These calculated values have been blurred a little, so none is exact

We ran approximate HSE06 on the 1NN complex of an extra F atom between lattice sites with a vacancy on the Si sublattice in 4H-SiC (remark: v_Si–F_i(+1) can rearrange into a lower defect; v_Si–F_i can rearrange into a lower defect) and found that its +1/0 transition level relative to the CBM (downward) is 3.08 eV.